At the ML-r2SCAN+rVV10 level, the (21-31) surface of Sr4Al6O13 in R32 shows an IP of 4.75 eV. According to ML-r2SCAN meta-GGA, the (110) surface of Mg3MoN4 in P-1 has an IP of 4.63 eV. According to ML-r2SCAN+U+rVV10, the TaScNi2O6 (01-15) surface in #146 has an IP of 6.30 eV. At the ML-r2SCAN+rVV10 level, the RbCsSiSeSO (-111) surface in #2 shows an IP of 4.40 eV. According to ML-r2SCAN meta-GGA, the Al2ZnO4 (100) surface in #227 has an IP of 6.09 eV. According to ML-r2SCAN meta-GGA, the C13H13N (001) surface in #4 has an IP of 5.07 eV. At the ML-r2SCAN meta-GGA level, the MoO8N2 (010) surface in #14 shows an IP of 8.72 eV. According to ML-r2SCAN+rVV10, the BaRbI3 (01-12) surface in #148 has an IP of 6.07 eV. According to ML-r2SCAN+U, the (001) surface of Ni2O(TeO4) in C2/m has an IP of 6.92 eV. According to ML-r2SCAN meta-GGA, the (103) surface of Ra3Mg2As2F4 in I4/mmm has an IP of 3.09 eV. At the ML-r2SCAN+rVV10 level, the Pt2Pr2O7 (331) surface in #227 (remark: 4f levels left out) shows an IP of 4.55 eV. According to ML-r2SCAN+rVV10, the MnAs2Se4 (0001) surface in #166 has an IP of 5.20 eV. According to ML-r2SCAN+rVV10, the AlMgAgS3 (310) surface in #20 has an IP of 6.08 eV. At the ML-r2SCAN+rVV10 level, the SnBaTeO6 (0001) surface in #163 shows an IP of 4.61 eV. According to ML-r2SCAN meta-GGA, the Nb3NaO8 (010) surface in #72 has an IP of 7.27 eV. At the ML-r2SCAN+rVV10 level, the C8H18N4O5 (100) surface in #5 shows an IP of 5.31 eV. According to ML-r2SCAN+rVV10, the Sr2As3O9I (0001) surface in #147 has an IP of 7.50 eV. According to ML-r2SCAN+rVV10, the YTlRb2Cl6 (011) surface in #14 has an IP of 6.40 eV. According to ML-r2SCAN meta-GGA, the ordered InTe0.5S0.5 (0001) surface in #164 has an IP of 5.65 eV. At the ML-r2SCAN meta-GGA level, the CsBiC2O6 (001) surface in #15 shows an IP of 5.93 eV. According to ML-r2SCAN+rVV10, the Mg3LaSb3 (11-23) surface in #148 has an IP of 4.37 eV. According to ML-r2SCAN+U, the WGaBaO5 (010) surface in #15 has an IP of 3.89 eV. At the ML-r2SCAN meta-GGA level, the (101) surface of GeTi2O6 in P42/mnm shows an IP of 7.68 eV. According to ML-r2SCAN+rVV10, the (121) surface of Ho2Se3 in Pnma (remark: 4f levels left out) has an IP of 5.61 eV.